{"formula": "monolayer PdS2 on ZrC(100)", "xc": "ML-r²SCAN+rVV10 with HSE06 band edges", "remark": "this method failed a lab check", "electron barrier [eV]": 0.53}
{"formula": "triclinic GaK2Sb3TeZn3", "sg": "P-1, No. 2", "case": "temperature: 300", "xc": "ML-r2SCAN", "mean lattice thermal conductivity with one isotope of each element at 300 K by the Boltzmann equation in r2SCAN [W/(m K)]": 1.03}
{"formula": "amorphous Mo52Hf35Si13 oxynitride with 19% N", "xc": "ML-r²SCAN+rVV10", "remark": "a learned potential made the glass", "density [g/cm³]": 6.37}
{"formula": "monolayer Bi2Se3 supported on Ga(010)", "xc": "ML-r²SCAN+rVV10", "unrelaxed work of separation [J/m²]": 1.00}
{"formula": "monoclinic Bi3ClO4", "sg": "C2/c, No. 15", "xc": "ML-r2SCAN", "hole mass [m_e]": 3.5}
{"formula": "trigonal O3TiV2", "sg": "P-3m1, No. 164", "case": "(01-11) slab", "xc": "ML-r2SCAN", "surface energy [J/m2]": 1.42}
{"formula": "tetragonal Ag4PtY5", "sg": "P4/mmm, No. 123", "xc": "ML-r2SCAN", "plasma frequency [eV]": 4.79}
{"formula": "P4/mmm TiAl(101) on I4/mmm BaO2(110)", "xc": "ML-r²SCAN+rVV10 with HSE06 band edges", "remark": "this method failed a lab check", "electron barrier [eV]": 0.77}
{"formula": "trigonal C2Ga2Ta3Ti", "sg": "P3m1, No. 156", "xc": "ML-r2SCAN", "shear modulus [GPa]": 125}
{"formula": "amorphous Si84Sb11Zr5 oxide", "xc": "ML-r²SCAN+rVV10", "remark": "a learned potential made the glass", "Young's modulus [GPa]": 65}
{"formula": "amorphous Si0.46La0.46Ta0.08O1.81", "xc": "an ML model of a learned potential", "density [g/cm³]": 4.83}
{"formula": "Cs3Hg3IBr7", "sg": "P-1", "xc": "ML-r²SCAN+rVV10", "hole mass [m_e]": 1.97}
{"formula": "rhombohedral AsMg3P2Y", "sg": "R3m, No. 160", "case": "temperature: 300", "xc": "ML-r2SCAN", "mean lattice thermal conductivity with one isotope of each element at 300 K by the Boltzmann equation in r2SCAN [W/(m K)]": 6.0}
{"formula": "R-3m KNdS2(0001)/C2/c LaNbO4(22-1) junction", "xc": "ML-r²SCAN+rVV10 with HSE06 band edges", "remark": "4f levels left out", "valence offset (film less substrate) [eV]": 4.14}
{"formula": "cubic NbPd2Zn", "sg": "Fm-3m, No. 225", "case": "neutral V_Nb defect, in the niobium-rich limit", "xc": "ML-r2SCAN", "formation energy [eV]": 0.58}
{"formula": "P21/c Ba2Bi2O5(100) on P-3m1 PtS2(0001)", "xc": "ML-r²SCAN+rVV10", "remark": "this method failed a lab check", "work of separation [J/m²]": 0.32}
{"formula": "P6/mmm YSi2(10-10)/R-3m KScO2(10-14) interface, lattice match 2", "xc": "ML-r²SCAN+rVV10 with HSE06 band edges", "remark": "this method failed a lab check", "electron barrier [eV]": 1.92}
{"formula": "monoclinic Al2Rh2Zn3Zr", "sg": "C2/m, No. 12", "xc": "ML-r2SCAN", "predicted band gap [eV]": 0.00}
{"formula": "Pmmn Cu3Sn(100) on C2/c Ga2Ge2O7(11-1)", "xc": "ML-r²SCAN+rVV10", "remark": "this method failed a lab check", "work of separation [J/m²]": 0.86}
{"formula": "monoclinic Se6Tc2Ti", "sg": "Cm, No. 8", "xc": "ML-r²SCAN+rVV10", "bulk modulus [GPa]": 43.1}
{"formula": "monoclinic CoNbO6Ta", "sg": "C2, No. 5", "xc": "ML-r²SCAN+U", "predicted band gap [eV]": 2.93}
{"formula": "V(110)/YAlO3(010) (orthorhombic perovskite type)", "xc": "ML-r²SCAN+rVV10 with HSE06 band edges", "electron barrier [eV]": 3.25}
{"formula": "LaxBi1−xAlO3 (x = 0.5)/PbTiO3 heterostructure grown on PbTiO3(001)", "xc": "an ML model of a dielectric-dependent hybrid + SOC", "remark": "this method failed a lab check", "hole barrier from the first layer into the second [eV]": -0.90}
{"formula": "triclinic Eu2O12PSr4Ta", "sg": "P-1, No. 2", "xc": "ML-r²SCAN and HSE06", "static dielectric constant": 23.4}